# Estimates from a network trained on simulations for known or invented materials

When Sr(BC4N4)2·3H2O in #2 is calculated with ML-r2SCAN+rVV10, the electron band mass is 9 m_0.

We ran ML-r2SCAN with HSE06 band edges on the Ta vacancy in tantalum(V) oxide in #15 (remark: further charges may be stable) and found that its (+/0) defect level above the top of the valence band is 1.0 eV.

We ran ML-HSE06 with spin–orbit coupling on a SiGe (Ge fraction 0.90625)/GaAs heterostructure, coherently strained to (001)-oriented InP (remark: this method failed a lab check) and found that its VBO (Si0.09375Ge0.90625 − GaAs) is 0.5 eV.

We ran ML-r2SCAN with HSE06's shift on amorphous Al0.39Mg0.36Y0.25O0.912N0.272 (remark: a learned potential made the glass; this method failed a lab check) and found that its estimated Tauc bandgap Eg is 4.0 eV.

We ran ML-RPBE on the (100) facet of NbAg3Po3O in #215 and found that its RPBE-calculated hydrogen adsorption energy ΔE_H* is 0.4 eV.

When Dy12H24Ca2CoN6O24 in #2 is calculated with ML-r2SCAN+U+rVV10, the E_form is -2.2 eV per atom.

We ran ML-r2SCAN on Na3GaF6 in P21/c and found that its mh* is 26 m_0.

We ran ML-r2SCAN on the (010) facet of La4SiO2 in #63 and found that its surface energy γ is 0.8 J/m^2.

We ran ML-r2SCAN+rVV10 with HSE06 band edges on SrS(100) covered by V(110) (remark: this method failed a lab check) and found that its n-type Schottky barrier is 0.1 eV.

We ran ML-r2SCAN on the neutral La vacancy in La2PtC in #63 (La-rich) and found that its formation enthalpy is 3.6 eV.

When Mg3B2N4 in #25 is calculated with ML-r2SCAN+rVV10, the estimated bandgap is 1.5 eV.

When TiC(100) on top of OsAs2(010) is calculated with ML-r2SCAN+rVV10 (remark: this method failed a lab check), the W_sep is 1.4 J/m^2.

When Cd5Ga5Sb3Te5P2 in #156 is calculated with ML-DD-r2SCANH with spin-orbit coupling, the estimated bandgap is 0.6 eV.

We ran ML-r2SCAN+rVV10 on MgBe3TeSe3 in P63mc and found that its electron band mass is 0.5 m_0.

When SAsTe in #62 is calculated with ML-r2SCAN+rVV10, the incompressibility is 24 GPa.

We ran ML-r2SCAN on Mn4NiAuN2 in #187 and found that its r2SCAN plasma frequency is 2.5 eV.